Machine-learning estimates, not calculations

## OZn, defect pair of Be on the Zn site and Sn on the Zn site
ML-predicted HSE06 results
remark: shallow levels aren't counted
(+1/0) donor level below the conduction band: 0.02 eV

## alpha-quartz O2Si, defect pair of N on the O site and interstitial O
ML-HSE06 results
remark: shallow levels aren't counted
(+2/+1) double donor level above the valence band: 0.43 eV

## monoclinic HfO2 [P21/c], Mn on Hf's site next to interstitial N
ML-predicted HSE06 results
E_bind (energy cost of separating the pair) for Fermi level at the host's own trapped hole's level: -0.31 eV

## tetragonal O2Zr [P42/nmc], interstitial Pd (Pd(i)) diffusion, tetragonal, 1+ charge state
ML-r2SCAN results
migration barrier: 1.81 eV

## cubic AsB [F-43m], defect pair of Be on the B site and the Co interstitial
ML-estimated HSE06 results
E_bind (energy cost of separating the pair) for Be(B)^-1 + Co(i)^+1 → (Be(B)-Co(i))^0: 0.81 eV

## CuAu-type As2GaIn, defect pair of I on the As site and Ta on the Ga site, ordered mixed crystal
ML-HSE06 results
remark: shallow levels aren't counted
(+2/+1) double donor level above the valence band: 0.59 eV

## beta-Ga2O3 [C2/m], defect pair of Be on the Ga site and the Cu interstitial
surrogate HSE06 results
E_bind (energy cost of separating the pair) for Be(Ga)^0 + Cu(i)^+2 → (Be(Ga)-Cu(i))^+2: 1 eV

## tetragonal HfO4Si [I41/amd], interstitial Ag (Ag(i)) diffusion, zircon-type, 2+ charge state
ML-r2SCAN results
migration barrier: 0.29 eV